Estimates for ideal, clean interfaces

estimated r2SCAN+rVV10 gives tantalum carbide (100) grown on TbNiSb(100) (remark: this method failed a lab check: work of separation) a W_sep of 1.9 J m⁻².
estimated r2SCAN+rVV10 predicts that MgAg(100) grown on diplatinum silicide (100) has a W_sep of 2.8 J m⁻².
estimated r2SCAN+rVV10 gives Mo₅Ge₃(100) grown on ferroelectric orthorhombic hafnium oxide (100) (remark: this method failed a lab check: work of separation) a W_sep of 1.6 J m⁻².
estimated r2SCAN+rVV10 predicts that zinc-blende boron nitride (100) grown on terbium nitride (100) has a W_sep of 4.8 J m⁻².
estimated r2SCAN+rVV10 predicts that Zr₃Te(100) grown on indium bismuthide (001) has a W_sep of 1.9 J m⁻².
estimated r2SCAN+rVV10 gives barium triselenide (100) grown on indium monoselenide (0001) [P6̄m2] a W_sep of 0.3 J m⁻².
estimated r2SCAN+rVV10 gives P-62m TaN(10-10) on Fm-3m NaI(100) (remark: this method failed a lab check: work of separation) a W_sep of 0.8 J m⁻².
estimated r2SCAN+rVV10 predicts that BaPd(010) grown on TaNi₃(010) has a W_sep of 2.4 J m⁻².
estimated r2SCAN+rVV10 predicts that HfMo₂(111) grown on ruthenium(0001) has a W_sep of 5.9 J m⁻².
estimated r2SCAN+rVV10 gives Ta₂AlC(0001) grown on titanium diantimonide (112) a W_sep of 3.8 J m⁻².
estimated r2SCAN+rVV10 predicts that nickel arsenide (101̄1) grown on cobalt monogermanide (100) has a W_sep of 2.4 J m⁻².
estimated r2SCAN+rVV10 predicts that P42/n Zr3Si(100) on Fm-3m Al(100) has a W_sep of 3.2 J m⁻².